Surrogate-model predictions

Formula; Symmetry; System; Method; Remark; Result
4H-SiC; P63mc; Bi_C-F_i complex; ML-estimated HSE06; shallow levels aren't counted; +1/0 level, VBM-referenced 0.79 eV
InGaZnO4; P2/m, No. 10; substitutional S impurity at the O site next to interstitial vanadium, ordered alloy structure; ML-HSE06; shallow levels aren't counted; E(0/1+) - E_VBM 2.86 eV
MoS2; P63/mmc; Ga_i^+3, bulk 2H; ML-r2SCAN; -; energy barrier for diffusion (excluding formation) 1.13 eV
silicon; -; nearest-neighbor pair of an extra, interstitial F atom and substitutional Ag on the Si sublattice; surrogate HSE06; -; energy released by the reaction Ag_Si(-1) + F_i(+1) → Ag_Si–F_i(0) 1.11 eV
argutite (GeO2); -; Sr on the Ge sublattice with the Ca-on-Ge substitution as its nearest neighbour; ML-HSE06; -; binding energy for E_F pinned at mid-gap -0.25 eV
tetragonal SrTiO3; -; Re at a site normally held by Ti as a nearest neighbour of one Mo atom in place of a host Ti atom; estimated HSE06; -; binding energy (positive if they attract) (Fermi level at the conduction band's bottom) 0.06 eV
BN; F-43m; magnesium in place of one boron atom next to a vacant nitrogen site; ML-HSE06; -; energy released by the reaction Mg_B(-1) + v_N(+2) → Mg_B–v_N(+1) 3.79 eV
zinc-blende AlAs; -; Ga on As's site next to P on As's site; estimated HSE06; shallow levels aren't counted; E(0/-1) − E_VBM 0.88 eV
zinc-blende InP; F-43m; C at a site normally held by In with a single Li interstitial as its nearest neighbour; ML-predicted HSE06; -; binding energy for C_In(+1) + Li_i(+1) → C_In–Li_i(+2) -0.07 eV
α-Al2O3; -; S on O's site next to Sc on Al's site; ML-estimated HSE06; shallow levels aren't counted; transition level above valence band (+5/+4) 0.05 eV
ZrSiO4; I41/amd; Ba substituting for Si and Lu at a site normally held by Zr on neighbouring sites; ML-HSE06; shallow levels aren't counted; transition level for +1/0 relative to the VBM 0.9 eV
wurtzite AlN; -; substitutional Te on the N site and S on the N sublattice on neighbouring sites; estimated HSE06; -; binding energy (positive if they attract) (S_N(0) + Te_N(+1) → S_N–Te_N(+1)) 0.16 eV
germanium; -; complex of substitutional C on the Ge sublattice and a Sb_Ge substitution; estimated HSE06; shallow levels aren't counted; transition level above valence band (+1/0) 0.64 eV
MgO; Fm-3m; one H atom in an interstitial position with Ni at a site normally held by Mg as its nearest neighbour; estimated HSE06; -; binding energy for Ni_Mg(-1) + H_i(+1) → Ni_Mg–H_i(0) 1.52 eV
hexagonal GaN; -; Ba on Ga's site next to interstitial Ni; ML-HSE06; shallow levels aren't counted; ε(+2/+1) − E_V 0.25 eV
TiN; -; P_Ti bound to a nearest-neighbour Ti vacancy, rock-salt; estimated r2SCAN; -; long-range migration barrier 3.63 eV
C; Fd-3m; Bi on C's site next to a vacancy of C; ML-predicted HSE06; shallow levels aren't counted; thermodynamic +1/0 level above the valence band 1.08 eV
CdTe; -; Ru in interstitial configuration in charge state +1, zinc-blende; estimated r2SCAN; -; migration barrier 0.65 eV
orthorhombic NiSi; -; H(Si) diffusing via V(Si); ML-r2SCAN; -; migration barrier 0.99 eV
zinc-blende SiGe; -; interstitial beryllium next to a Cr_i interstitial, an ordered alloy; ML-HSE06; -; binding energy (attraction positive) for Be_i(0) + Cr_i(0) → Be_i–Cr_i(0) 0.78 eV
bixbyite Sc2O3; -; complex of a single La atom replacing Sc and As at a site normally held by O at nearest-neighbour separation; estimated HSE06; shallow levels aren't counted; CBM-referenced depth of ε(+3/+2) 3.6 eV
rutile TiO2; P42/mnm; Ta substituting for Ti beside N on the O site; estimated HSE06; -; binding energy, neutral complex from neutral partners 2.03 eV
monoclinic HfO2; -; Mg on Hf's site next to interstitial Cr; ML-predicted HSE06; shallow levels aren't counted; transition level above valence band (+1/0) 2.79 eV
bulk 2H-WSe2; -; Ag on the W site paired with C at a W site; ML-predicted HSE06; shallow levels aren't counted; E(-2/-3) − E_VBM 1.29 eV
ZrO2; -; Au_i(+1), tetragonal; estimated r2SCAN; -; rate-limiting migration barrier 1.08 eV
BAs; F-43m; Cu in interstitial configuration, q = 0, zinc-blende; ML-r2SCAN; -; migration barrier 1.06 eV
α-quartz SiO2; -; nearest-neighbor pair of interstitial O and a B_Si substitution; surrogate HSE06; shallow levels aren't counted; transition level above valence band (0/-1) 3.25 eV
Si2N2O; Cmc21; carbon substituting for oxygen beside arsenic on the nitrogen site; ML-estimated HSE06; shallow levels aren't counted; ε(0/-1) above the valence band maximum 3.41 eV
cuprite Cu2O; -; Cl replacing an O atom paired with P at a Cu site; estimated HSE06; shallow levels aren't counted; ε(+1/0) above the valence band maximum 1.39 eV
ZnTe; F-43m; Fe_i interstitial beside a Sn_Zn substitution; ML-estimated HSE06; -; binding energy for all-neutral constituents 0.27 eV
monoclinic Ga2O3; -; nearest-neighbor pair of interstitial N and substitutional Li on the Ga sublattice; ML-predicted HSE06; -; pair binding energy at total charge 0 2.51 eV
wurtzite ZnO; -; iron atom occupying a zinc site next to a vacancy on the zinc site; surrogate HSE06; -; neutral complex dissociation energy 2.18 eV